Machine-learning estimates for known or invented materials

| crystal | symmetry | system | functional | remark | result |
|---|---|---|---|---|---|
| triclinic Ca2HfTiP4 (calcium hafnium titanium phosphide) | P1 | migration of the Hf vacancy, path: the easiest | ML-r2SCAN+rVV10 on a learned potential's paths | - | migration barrier 2.20 eV |
| MgGaVMo3O14 | P21 | - | ML-r2SCAN+U, with HSE06's ε∞ | - | static dielectric constant 7.5 |
| monoclinic Cs6Rb2HfSnO8 | P21/c | - | ML-DFT-r2SCAN | - | estimated band gap 3.04 eV |
| hexagonal Tb3MoO6(BO3) | P63 | at 300 kelvin | ML-DFT-r2SCAN | - | isotopically pure lattice thermal conductivity 2.54 W/(m K) |
| GaSb (110) [F-43m] on HfSiO4 (110) [I41/amd] | - | - | ML-r2SCAN+rVV10 | this method failed a lab check | work of separation 0.43 J/m² |
| rhombohedral Ag3BiSe3 (silver bismuth selenide) | R-3 | - | ML-r2SCAN+rVV10 | - | mean electron effective mass 0.275 electron masses |
| monoclinic Ti39S40 (titanium sulfide) | Cm | (010)-oriented surface | ML-r2SCAN+rVV10 | - | surface energy 1.60 J/m² |
| TaMo4IrRuSe16 | P1 | Se and Ir on each other's sites, charge: 0 | ML-r2SCAN+rVV10 | - | energy to exchange two nearby atoms 3.06 eV |
| Ag2BaGeS4 (001) [I-42m] on BiGaO3 (001) [Pcca] | - | - | ML-r2SCAN+rVV10 | this method failed a lab check | work of separation 0.68 J/m² |
| hexagonal Zr | P63/mmc | dilute limit of Lu doping | ML-DFT-r2SCAN | - | heat of solution from its element 0.18 eV |
| tetragonal Ca-Ir-Cu compound Ca2IrCu2 | P4/mmm | - | ML-DFT-r2SCAN | - | bulk modulus 70 GPa |
| orthorhombic ZrTi3P2O10 | Pnma | (100)-oriented surface | ML-DFT-r2SCAN | - | surface energy 0.93 J/m² |